These calculated values have been blurred a little, so none is exact

Crystal; Symmetry; System; Functional; Remark; Result
monoclinic HfO2; -; F at a site normally held by O and interstitial N side by side; approximate HSE06; "F_O–N_i can rearrange into a lower defect; N_i can rearrange into a lower defect"; energy lowering upon pairing, F_O(+1) + N_i(+2) → F_O–N_i(+3) -0.28 eV
Si-I; -; S_Si-C_i pair; approximate HSE06; "S_Si–C_i(0) can rearrange into a lower defect; S_Si–C_i(0) has rearranged away from the named sites; S_Si–C_i can rearrange into a lower defect"; binding energy when E_F lies at the conduction band's bottom 2.82 eV
cubic GaAs; -; N replacing an As atom paired with a H interstitial; approximate HSE06; -; complex binding energy, N_As(0) + H_i(+1) + e⁻ → N_As–H_i(0) 1.63 eV
wurtzite GaN; P63mc; P substituting for N next to the H_i defect; approximate HSE06; -; binding energy of the pair in charge state -1 0.15 eV
sinoite (Si2N2O); -; one N atom in place of a host O atom with substitutional C on the N site as its nearest neighbour; approximate HSE06; -; charge-conserving binding energy for C_N(-1) + N_O(-1) → C_N–N_O(-2) -0.7 eV
alpha-quartz SiO2; -; Al on Si's site next to interstitial Li; approximate HSE06; -; binding energy (positive if they attract) (between neutral defects) 7.08 eV
β-Ga2O3; -; Li on Ga's site next to interstitial Li; approximate HSE06; -; binding energy (positive if they attract) (Li_Ga(-1) + Li_i(+1) → Li_Ga–Li_i(0)) 1.08 eV
quartz-type GeO2; -; F_O-Y_Ge pair; approximate HSE06; "the host may rearrange around F_O–Y_Ge(+2); Y_Ge can rearrange into a lower defect; the host may rearrange around Y_Ge(+1)"; energy lowering upon pairing, F_O(+1) + Y_Ge(+1) → F_O–Y_Ge(+2) 1.31 eV
4H-SiC; -; O atom occupying a C site next to P replacing a Si atom; approximate HSE06; -; binding energy of the complex formed via O_C(0) + P_Si(+1) → O_C–P_Si(+1) 1.14 eV
zinc-blende ZnSe; -; single Al atom replacing Zn and the V_Zn defect side by side; approximate HSE06; -; stabilization energy of the pair in Al_Zn(+1) + v_Zn(-1) → Al_Zn–v_Zn(0) 0.73 eV
2H-WSe2; P63/mmc; O on the Se sublattice in the first coordination shell of P on the Se sublattice; approximate HSE06; -; binding energy (positive if they attract) (Fermi level at mid-gap) 0.06 eV
corundum (Al2O3); -; nearest-neighbour pair of the C_O substitutional defect and the Ca_Al substitutional defect; approximate HSE06; -; binding energy of the complex formed via C_O(+2) + Ca_Al(-1) → C_O–Ca_Al(+1) 2.81 eV
HfZrO4; Pc; nearest-neighbor pair of titanium at a hafnium site and aluminum substituting for zirconium, an ordered alloy; approximate HSE06; -; binding energy of the complex formed via Al_Zr(0) + Ti_Hf(0) → Al_Zr–Ti_Hf(0) -0.22 eV
CuAu-I ordered InGaAs2; -; S on As's site next to a vacancy of In, an ordered alloy; approximate HSE06; v_In can rearrange into a lower defect; binding energy for all-neutral constituents 0.99 eV
wurtzite AlN; -; Ca in place of one Al atom paired with a Hf atom occupying an Al site; approximate HSE06; -; neutral complex dissociation energy 4.45 eV
hafnon, HfSiO4; -; fluorine on the oxygen site next to phosphorus at a silicon site; approximate HSE06; "some electrons of F_O–P_Si(-6) may be the host's own; F_O–P_Si(-6) may not be converged; the host may rearrange around F_O–P_Si(-6); the host may rearrange around F_O(-1); some electrons of P_Si(-5) may be the host's own; P_Si(-5) may not be converged"; complex binding energy, F_O(-1) + P_Si(-5) → F_O–P_Si(-6) 1.44 eV
cubic diamond (C); -; As on the C site paired with Be replacing a C atom; approximate HSE06; -; defect-pair binding energy for As_C(+1) + Be_C(0) → As_C–Be_C(+1) 2.99 eV
BN; F-43m; C on the B sublattice with interstitial H as its nearest neighbour; approximate HSE06; -; pair binding energy (C_B(-1) + H_i(-1) → C_B–H_i(-2)) 2.26 eV
rutile TiO2; P42/mnm; nearest-neighbor pair of a Mg_Ti substitution and substitutional Al on the Ti sublattice; approximate HSE06; sensitive to the host's soft mode; binding energy associated with Al_Ti(0) + Mg_Ti(0) → Al_Ti–Mg_Ti(0) 1.27 eV
rutile SnO2; -; Ga on Sn's site next to N on O's site; approximate HSE06; -; complex binding energy with E_F at the conduction band's bottom -0.29 eV
zinc-blende GaP; -; single O atom replacing P in the first coordination shell of the O_P substitutional defect; approximate HSE06; the host may rearrange around O_P–O_P(0); complex binding energy with E_F at mid-gap 1.01 eV
β-Si3N4; -; C_Si-Ti_Si complex; approximate HSE06; -; Fermi-level-dependent binding energy at mid-gap 0.32 eV
wurtzite ZnO; P63mc; S on the O sublattice next to an extra H atom between lattice sites; approximate HSE06; -; E_B (neutral) -0.06 eV
zinc-blende ZnTe; -; P on Te's site next to a vacancy of Zn; approximate HSE06; P_Te–v_Zn can rearrange into a lower defect; binding energy (positive if they attract) (P_Te(-1) + v_Zn(0) → P_Te–v_Zn(-1)) 0.01 eV